Properties predicted by machine learning for materials that may not exist:

Calculations on S migration by the interstitial mechanism in La2TeS2 [Immm] (path: the easiest) with ML-r2SCAN+rVV10 on a learned potential's paths yield a migration barrier of 0.69 eV. Calculations on the junction between LaScO₃ and CaZr₀.₇₅Hf₀.₂₅O₃ on a (001) KNbO₃ substrate with an ML model of a dielectric-dependent hybrid + SOC (remark: this method failed a lab check) yield a hole barrier from the first layer into the second of 0.51 eV. Calculations on La₂Ti₄O₁₁ [P321, no. 150] with ML-r²SCAN yield a bulk modulus of 164 GPa. With ML-r2SCAN with HSE06's shift, we obtain for a-Al₀.₇₉Si₀.₂₁O₁.₁₃N₀.₃₂ (remark: a learned potential made the glass; this method failed a lab check) a predicted Tauc gap of 5.14 eV. Calculations on AgPt₃In [Cmcm, no. 63] with ML-HSE yield a predicted band gap of 0.00 eV. With ML-HSE, we obtain for KV₆O₁₁ [P2₁, no. 4] an electronic permittivity of 7.22. Calculations on ordered WTe₀.₅Se₁.₅ [P3m1, no. 156] (at 300 K) with ML-r2SCAN+rVV10 yield an isotopically pure lattice thermal conductivity of 30.4 W/(m K). Calculations on ordered HgTe₀.₂₅Se₀.₇₅ [Pmn2₁, no. 31] with ML-r²SCAN yield a shear modulus of 12.7 GPa. With ML-HSE06 + SOC, we obtain for the junction between MgSSe (6.25% Se) and GaAsSb (25% Sb) on a (110) InP substrate (remark: this method failed a lab check) a hole barrier from the first layer into the second of -2.36 eV. Calculations on HfGa₈C₇ [R3̄m, no. 166] with ML-r²SCAN yield a bulk modulus of 166 GPa. Calculations on a-W₇₄N₂₆ (at.%, 2.782 g/cc) with ML-r2SCAN+rVV10 (remark: a learned potential made the glass) yield a Young's modulus of 354 GPa. With ML-DD-RSH-CAM, we obtain for Te vacancy in SrYAgTe3 [P-4m2] (remark: further charges may be stable) a transition level above valence band (+1/0) of 0.89 eV. With ML-r2SCAN+rVV10 with HSE06 band edges, we obtain for cubic GaAs(111)A on PbFCl-type NdSF(001) (remark: 4f levels left out) a valence offset (film less substrate) of 2.12 eV. With ML-r²SCAN, we obtain for a-SnO₂–Al₂O₃–In₂O₃ (86.4 mol% SnO₂, 10.8 mol% Al₂O₃, 2.8 mol% In₂O₃) (remark: a learned potential made the glass) a static dielectric constant of 13.8. Calculations on F on Se's site in Cu2InGaTe2Se2 [C2] (in the growth that favours it most) with ML-r2SCAN+rVV10 with HSE06 band edges (remark: further charges may be stable) yield a formation energy with Fermi level in mid gap of 1.62 eV. With ML-r2SCAN+rVV10, we obtain for a Ca(111)/AlPO₄(101̄2) (berlinite type) stack (remark: this method failed a lab check) a work of separation of 1.31 J/m². With ML-r2SCAN+D4, we obtain for the Si₃₁C₃₄Se₂ (111) surface [P4̄3m, no. 215] an ionization potential of 5.32 eV. Calculations on ScHf₂VO₈ [Immm, no. 71] with ML-PBE0 yield an electronic permittivity of 4.89. Calculations on the Pd₅SbSi (001) surface [P4/mmm, no. 123] with ML-r²SCAN yield an adsorption energy of H by r2SCAN of -0.41 eV. With ML-r²SCAN, we obtain for Ti6AuMg [Pm-3] a bulk modulus of 114 GPa. With ML-r2SCAN+rVV10 with HSE06 band edges, we obtain for a TaC(100) contact to 1L h-BN (remark: this method failed a lab check) an electron barrier of 2.00 eV. Calculations on Ni₂RhSnO₆ [I4, no. 79] with ML-r2SCAN+U yield a plasma frequency of 0.80 eV. Calculations on Cs2MgTl4Ni3Cl16 [P4/mmm] with ML-HSE yield a predicted band gap of 1.97 eV. With ML-r2SCAN+rVV10 with HSE06 band edges, we obtain for hexagonal BaAgP(0001) covered by body-centered tetragonal In(101) (remark: this method failed a lab check) an electron barrier of 0.79 eV. With ML-r²SCAN, we obtain for the (100) surface of BaTiN2 [P4/nmm] (from the bulk band edges) an ionization potential of 3.03 eV. Calculations on W at the Ta position in BaTa₂O₆ (barium metatantalate) [Imma, no. 74] with ML-DD-RSH-CAM (remark: further charges may be stable) yield a transition level above valence band (0/-1) of 4.52 eV. With ML-r²SCAN, we obtain for a neutral missing N atom in KSc₄Zr₃N₈ [R3̄m, no. 166] (N-rich) a formation energy of 3.80 eV. Calculations on N at the Ge position in ZnGeAs₂ (zinc germanium arsenide) [I4̄2d, no. 122] with ML-HSE (remark: further charges may be stable) yield a transition level above valence band (+1/0) of 0.56 eV. With ML-r2SCAN+rVV10, we obtain for a hexagonal Mg(0001)/tetragonal TiAl(101) junction (remark: this method failed a lab check) a work of separation of 2.02 J/m². With ML-r2SCAN+rVV10, we obtain for amorphous Zn47Ta31Ga14Mo8 oxide (remark: a learned potential made the glass) a density of 6.51 g/cm³. Calculations on an isolated La solute atom in fcc gold with ML-r²SCAN yield a heat of solution from its element of -2.16 eV. Calculations on HfAlC [P3] with ML-GGA-PBEsol yield a predicted band gap of 0.00 eV.